Ba2Be6Cd6C7 (Pnnm)
functional: ML-r2SCAN
elastic tensor component C12: 50 GPa

ordered KIn1.4Ga0.6 (P-3m1, #164)
functional: ML-r2SCAN
elastic tensor component C12: 12 GPa

TiGePt2 (P4/mmm, #123)
functional: ML-r2SCAN
elastic tensor component C12: 159 GPa

Ca3Fe3ClF23 (Pnnm, #58)
functional: ML-r2SCAN
elastic tensor component C12: 13 GPa

Nb5Al (Cmmm)
functional: ML-r2SCAN
elastic tensor component C12: 137 GPa

Ta3NiN (Pm-3m, #221)
functional: ML-r2SCAN
elastic tensor component C12: 179 GPa

Y6TeO12 (Aea2, #41)
functional: ML-r2SCAN
elastic tensor component C12: 111 GPa

NiFeTi2O6 (P1, #1)
functional: ML-r2SCAN+U
elastic tensor component C12: 163 GPa